Calculated results with some random noise added

[approximate HSE06] hexagonal La2O3, single Al atom replacing La and N substituting for O side by side: thermodynamic +4/+2 level above the valence band = 1.65 eV
[approximate HSE06] α-Al2O3, Si occupying one Al site paired with the Hf_Al substitutional defect at nearest-neighbour distance: E_B (neutral) = 2.82 eV